At the ML-DFT (r2SCAN) level, ScCr2Zn (space group P4mm) shows a modulus of rigidity of 57 GPa. According to ML-hybrid DFT (HSE06), Pd on O's site in K2UO4 (space group I4/mmm) (remark: further charges may be stable) has a (+1/0) defect level above the top of the valence band of 1.92 eV. According to ML-r2SCAN+rVV10 with HSE06 band edges, single-layer SnSe contacted by TiN (100) (remark: this method failed a lab check) has an n-type Schottky barrier height of 0.09 eV. According to ML-r2SCAN on a learned potential's paths, Ba vacancy migration in Hf$_4$Lu$_2$BaS$_{12}$ (space group Cmcm, No. 63) (ion charge: 1, path: the easiest) has a migration energy barrier of 1.59 eV. According to ML-r2SCAN+rVV10 with HSE06 band edges, single-layer arsenene contacted by NiAl (110) (remark: this method failed a lab check) has an n-type Schottky barrier height of 0.66 eV. At the ML model of a dielectric-dependent hybrid + spin-orbit coupling level, SrTiO3/LaAl0.5Sc0.5O3 on SrHfO3(001) (remark: this method failed a lab check) shows a valence band lineup (first layer measured from the second layer) of 0.50 eV. According to ML-DFT (r2SCAN), PtW on amorphous HfO2 (remark: a learned potential made the glass; this method failed a lab check) has an effective metal work function of 4.39 eV. According to ML-r2SCAN+rVV10, Sb (0001) deposited on LaScO$_3$ (010) (remark: this method failed a lab check) has an interface separation energy of 0.79 J/m2. At the ML-DFT (r2SCAN) level, V$_3$Ti$_9$Ba$_{11}$NaN$_{24}$ (space group Cmm2, No. 35) shows a modulus of rigidity of 43.9 GPa. At the ML-r2SCAN+rVV10 with HSE06 band edges level, BaTiSe$_3$ (010) [Amm2] with a SrTiO$_3$ (110) [Pm$\bar{3}$m] overlayer, lattice match 2 shows a valence band lineup (film measured from the substrate) of -2.15 eV. At the ML-hybrid DFT (HSE06) level, Ni$_2$SrP$_2$ (space group I4/mmm, No. 139) shows a predicted E$_g$ of 0.00 eV. According to ML-hybrid DFT (HSE06), In on Ag's site in Ag3InS3 (space group P21/c) (remark: further charges may be stable) has an acceptor ionization energy (0/−1) of 1.54 eV. At the ML-DFT (r2SCAN) level, β-lithium arsenate (remark: without LO-TO splitting) shows a maximum zone-center phonon frequency (no LO-TO splitting) of 827 1/cm. At the ML model of an optimally tuned hybrid level, Mg$_3$Y$_2$N$_4$ (space group P6$_3$/mmc, No. 194) shows a predicted E$_g$ of 2.74 eV. At the ML-DFT (r2SCAN) level, the As_Y–Y_As double antisite in yttrium arsenate (space group P2/c, No. 13) (charge: 0) shows an E$_f$ (close antisite pair) of 4.06 eV. At the ML-DFT (r2SCAN) level, the Dy_Nd–Nd_Dy double antisite in Dy$_3$Nd (space group P6$_3$/mmc, No. 194) (charge: 0) shows an E$_f$ (close antisite pair) of 0.17 eV. At the ML-r2SCAN+rVV10 with HSE06 band edges level, Te$_2$SO$_7$ (010) [Pmn2$_1$] with a Cu$_2$ZnGeSe$_4$ (001) [I$\bar{4}$2m] overlayer shows a valence band lineup (film measured from the substrate) of 4.18 eV. According to ML-r2SCAN with HSE06 band edges, the $\mathrm{Sn_{i}}$ defect in SnBeAs$_2$ (space group I$\bar{4}$2d, No. 122) (defect formation energy minimized over growth conditions) (remark: further charges may be stable) has a defect formation enthalpy with the Fermi energy at midgap of 4.31 eV. At the ML-HSE06 + spin-orbit coupling level, the interface of In$_{0.625}$Al$_{0.1875}$Ga$_{0.1875}$As with In$_{0.5625}$Ga$_{0.4375}$As, pseudomorphic on InP(001) (remark: this method failed a lab check) shows a conduction band lineup (second layer measured from the first layer) of -0.16 eV. According to ML-r2SCAN+rVV10 with HSE06 band edges, a film of SrNbO$_3$ (010) [Pnma] on CdS (110) [F$\bar{4}$3m] (remark: this method failed a lab check) has an n-type Schottky barrier height of -0.08 eV. At the ML-r2SCAN+U and HSE06 level, NiZnSrO$_3$ (space group P$\bar{1}$, No. 2) shows a static k value of 10.6. At the ML-r2SCAN+rVV10 level, Pb$_9$In$_3$Sc$_5$Se$_{10}$S (space group P$\bar{3}$m1, No. 164) shows a ΔE$_f$ of -1.04 eV/atom. According to ML-DFT (r2SCAN), Be$_3$NiS$_4$ (space group P3m1, No. 156) (temperature: 300) has a lattice contribution to the thermal conductivity at 300 K (directional average, single isotope per element, r2SCAN + BTE) of 33 W/(m K). According to ML-DFT (r2SCAN), the AlZnSbSe (010) surface (space group Pca2$_1$, No. 29) has an ionization energy of 5.19 eV.